Please note that all values here are machine-learned estimates of the indicated method's results, not actual calculations or measurements. Some random noise has been added.

For a nearest-neighbor Cr_{i}–Pt_{Mo} pair in molybdenite (MoS2) (P6_3/mmc), the ML-HSE06 association energy for neutral pair from neutral constituents (positive = bound) is 1.59 eV.
The ML-HSE06 value of the binding energy for neutral pair from neutral constituents (isolated defects minus complex) for Nb on Ti's site next to interstitial Co in tetragonal SrTiO3 (I4/mcm) is 0.5 eV.
ML-HSE06 predicts the binding energy of the complex (energy released on pairing) for neutral pair from neutral constituents for a vacancy of O next to P on Ti's site in rutile TiO2 (P42/mnm) to be about 1.24 eV.
For reference, the ML-HSE06 binding energy (positive if they attract) (between neutral defects) for the sodium–titanium complex (Na_Zn–Tiᵢ) in ZnTe (No. 216) is 2.48 eV.
Question: For As on O's site next to Br on O's site in HfO2 (Pca21), what is the pair binding energy (> 0 is attractive) for neutral defects in ML-HSE06? Answer: 4.04 eV.
With the ML-HSE06 functional, the binding energy for neutral pair from neutral constituents (positive = bound) for the Zn$_\text{i}$–Ru$_\text{Si}$ center in hafnium orthosilicate (#141) works out to 6.0 eV.
In ML-HSE06, the E_bind (positive means attraction) for neutral defects associated with Co incorporated on the Ga sublattice complexed with Pd incorporated on the Ga sublattice in 3C-gallium phosphide is about 0.58 eV.
Here the binding energy (positive if they attract) (between neutral defects) for the As-Y pair (As_O–Y_La) in rhombohedral LAO (R-3c, no. 167) is given by ML-HSE06 as 0.6 eV.
For the binding energy (positive if they attract) (between neutral defects) for Na on Hf's site next to interstitial F in monoclinic HfO2 (P21/c), the ML-HSE06 value is 0.3 eV.
For a system consisting of S_O-V_Zr in tetragonal zirconium(IV) silicate (ZrSiO₄) (I4₁/amd, #141), the ML-HSE06 association energy for neutral defects (energy cost of separating the pair) is 5.6 eV.
Note that the ML-HSE06 Eb for neutral defects (energy released on pairing) for cobalt on the magnesium site next to a vacant magnesium site in MgO (Fm-3m, #225) is about 4.5 eV.
If ML-HSE06 is used for a vacancy of O next to H on O's site in tetragonal SrTiO3 (I4/mcm), the resulting pair binding energy (neutral pair from neutral constituents, energy released on pairing) is 1.5 eV.
Based on ML-HSE06, the Eb (energy cost of separating the pair) for neutral pair from neutral constituents for a complex of a S vacancy and a Bi-for-S substitution (VS–BiS) in 2H-molybdenum disulfide (P6_3/mmc) is estimated at 1.14 eV.
Density functional theory with ML-HSE06 puts the binding energy (positive if they attract) (between neutral defects) for the Au_i–Pd_Sn complex in tetragonal SnO at 0.9 eV.
